Estimates, from a fitted model

Columns: ML-estimated microhardness [GPa]; ML-estimated volume per atom [Å³]; ML-estimated bulk modulus K [GPa]; ML-estimated tensile modulus [GPa]; ML-estimated room-temperature thermal conductivity [W/(cm K)]
RbPrZnSe3, 1.61, 29.7, 26, 40, 0.0096
NbPd, 3.25, 15.95, 200, 220, 0.457
Pt7P3, 4.24, 15.00, 210, 100, 0.133
Sm0.03F0.97, 0.73, 15.33, 6.9, 10, 0.0170
PdSc1.2Lu0.8, 3.35, 21.3, 90, 80, 0.169
HfVPt, 6.5, 16.66, 190, 200, 0.056
Ti5.024As2.2536O0.2504Al0.472, 8.4, 15.70, 140, 190, 0.0341
AlB2Mo2, 12.2, 11.04, 240, 380, 0.280
Pt0.73Rh0.27, 0.81, 14.71, 270, 220, 0.62
ErCr3Fe2Sn2Pt, 5.5, 16.44, 120, 140, 0.0414
Zr1.04Ni2Sn1.96, 5.01, 17.32, 130, 130, 0.214
cubic NbNi2 (Fd-3m), 6.3, 13.01, 210, 230, 0.331
Fe5P2, 8.1, 11.35, 160, 200, 0.0475
Ca3Mg3SiGe6O20, 7.6, 11.76, 110, 150, 0.0301
cubic TaN0.8736S0.0364 (Fm-3m), 24.5, 11.09, 320, 390, 0.224
Ti2.3Ni2Sn0.7, 10.6, 14.77, 160, 180, 0.061
Bi0.9Te0.1, 0.297, 34.4, 36, 38, 0.063
B5La2, 13.5, 13.93, 130, 230, 0.315
Hf4NbCo5Sn2Mo6, 9.0, 15.99, 190, 220, 0.083
CrMnVRhSc, 6.0, 14.71, 140, 180, 0.098
Ta0.54Zr0.46Co2, 12.4, 13.32, 220, 250, 0.101
LaC12, 25.7, 9.39, 160, 310, 0.55
Co2TmSbO6, 8.7, 11.35, 170, 190, 0.0358
TaNiGe, 6.4, 14.03, 190, 220, 0.093
LiPd2Ge2, 4.46, 15.75, 110, 80, 0.267
Y2TeO2, 5.3, 19.02, 90, 110, 0.0501
CaYb2Co3Si4, 7.8, 16.39, 100, 160, 0.195
AgBBr4, 0.77, 28.2, 13, 14, 0.00441
Mg4W7, 6.2, 17.31, 160, 200, 0.267
Pr5Sn3, 2.57, 31.2, 53, 79, 0.0159
Sc2Sn2S7, 2.73, 22.3, 42, 61, 0.0162
Sc0.92Yb0.08BO3, 8.0, 10.33, 170, 200, 0.134